Estimated by a model fitted to DFT

* YPt₂ (100) (Fd3̄m) on a Rh (110) (Fm3̄m) substrate: ML-estimated r2SCAN+rVV10 ideal work of separation 4.29 J m-2
* MgAu (111) (Pm3̄m) on a GaP (111)B (F4̄3m) substrate: ML-estimated r2SCAN+rVV10 (remark: this method failed a lab check: work of separation) ideal work of separation 1.84 J m-2
* TiC (100) (Fm3̄m) on a LiRhO₂ (101̄4) (R3̄m) substrate: ML-estimated r2SCAN+rVV10 (remark: this method failed a lab check: work of separation) ideal work of separation 3.34 J m-2
* Fm-3m Ir(100) on Fm-3m SrS(100): ML-estimated r2SCAN+rVV10 (remark: this method failed a lab check: work of separation) ideal work of separation 1.56 J m-2
* Mo (100) (Im3̄m) on a BaF₂ (111) (Fm3̄m) substrate: ML-estimated r2SCAN+rVV10 (remark: this method failed a lab check: work of separation) ideal work of separation 0.86 J m-2
* R3m GeTe(11-20) on P63/mmc BaAgP(10-12): ML-estimated r2SCAN+rVV10 ideal work of separation 1.12 J m-2
* AuSn₄ (110) (Ccce) on a Ba₃In₂O₆ (001) (I4/mmm) substrate: ML-estimated r2SCAN+rVV10 (remark: this method failed a lab check: work of separation) ideal work of separation 0.91 J m-2
* NbAu₂ (101̄1) (P6/mmm) on a CaZn₂As₂ (0001) (P3̄m1) substrate: ML-estimated r2SCAN+rVV10 (remark: this method failed a lab check: work of separation) ideal work of separation 1.74 J m-2
* ZnGeP₂ (100) (I4̄2d) on a BaO₂ (001) (I4/mmm) substrate: ML-estimated r2SCAN+rVV10 ideal work of separation 1.06 J m-2
* F-43m AlAs(110) on P63/mmc LaSeF(10-10): ML-estimated r2SCAN+rVV10 ideal work of separation 0.83 J m-2
* TiC (100) (Fm3̄m) on a SrTiO₃ (110) (Pm3̄m) substrate: ML-estimated r2SCAN+rVV10 (remark: this method failed a lab check: work of separation) ideal work of separation 0.87 J m-2
* La (001) on top of MnP-structured PtSi (210): ML-estimated r2SCAN+rVV10 (remark: this method has passed no lab check, and failed one on pairs that react) ideal work of separation 3.18 J m-2
* Ti₂AlC (0001) (P6₃/mmc) on a Fe₄N (111) (Pm3̄m) substrate: ML-estimated r2SCAN+rVV10 ideal work of separation 5.21 J m-2
* Na (110) (Im3̄m) on a Ga₃PO₇ (112̄0) (R3m) substrate: ML-estimated r2SCAN+rVV10 (remark: this method failed a lab check: work of separation) ideal work of separation 2.57 J m-2
* Fm-3m ScSe(100) on Pnnm CrB4(101): ML-estimated r2SCAN+rVV10 ideal work of separation 2.05 J m-2
* LaPb₃ (110) (Pm3̄m) on a CuInS₂ (110) (I4̄2d) substrate: ML-estimated r2SCAN+rVV10 (remark: this method failed a lab check: work of separation) ideal work of separation 1.21 J m-2
* P63/mmc Hf(10-11) on P63/mmc NiSb(10-11): ML-estimated r2SCAN+rVV10 ideal work of separation 3.76 J m-2
* Pm-3m SrHg(111) on Im-3m V(111): ML-estimated r2SCAN+rVV10 ideal work of separation 2.32 J m-2
* LiTa₃O₈ (010) (C2/c) on a BaI₂ (001) (Pnma) substrate: ML-estimated r2SCAN+rVV10 ideal work of separation 0.69 J m-2
* R-3m PdCoO2(0001) on R-3m CuAlO2(11-20): ML-estimated r2SCAN+rVV10 (remark: this method failed a lab check: work of separation) ideal work of separation 2.26 J m-2
* I4/mmm OsAl2(001) on P63/mmc BaAgP(10-10): ML-estimated r2SCAN+rVV10 ideal work of separation 1.41 J m-2
* TaN (100) (Fm3̄m) on a GeTe (110) (Fm3̄m) substrate: ML-estimated r2SCAN+rVV10 (remark: this method failed a lab check: work of separation) ideal work of separation 1.31 J m-2
* Ta₂GaC (0001) (P6₃/mmc) on a PbBrF (001) (P4/nmm) substrate: ML-estimated r2SCAN+rVV10 (remark: this method failed a lab check: work of separation) ideal work of separation 1.09 J m-2
* LaMg (100) (Pm3̄m) on a SrAs (101̄0) (P6̄2m) substrate: ML-estimated r2SCAN+rVV10 (remark: this method failed a lab check: work of separation) ideal work of separation 1.36 J m-2